Estimates, from a fitted model

Columns: ML-estimated rigidity modulus [gigapascals]; ML-estimated highest phonon frequency [cm⁻¹]; ML-estimated Debye temperature [K]; ML-estimated T_m [kelvin]; ML-estimated total thermal conductivity [W m⁻¹ K⁻¹]
Cu0.9Mn0.1 51 256 326 1200 78
ZrC0.846Ga0.094 130 644 606 2900 19.2
Te2Fe3Tl2 16 240 146 930 2.01
YMn2Br2 18 249 214 1300 3.04
TmV2 27 280 210 1500 9.3
Zn0.8Mg0.2F2 39 562 437 1200 4.67
RbHfPSe5 11 443 160 1100 0.81
Mo5Si2.97Sn0.03 130 482 592 2400 16.4